A H interstitial in BaPt₂S₃ (P4₁2₁2, tetragonal) was studied in ML-r²SCAN with HSE06 band edges (remark: further charges may be stable), where its (1+/0) thermodynamic transition level below the conduction band edge equals 0.78 eV.

Within ML-r²SCAN shifted to the HSE06 gap, O₅Sr₂Te (Pnma, orthorhombic) is found to have a Δn (long-wavelength limit) of 0.0225.